crystal & symmetry & theory & solar absorptance αs (opaque) [%] \\
\hline
tetragonal Mg5MoGe4 & P4/mmm & ML-DFT (r2SCAN) & 32.5 \\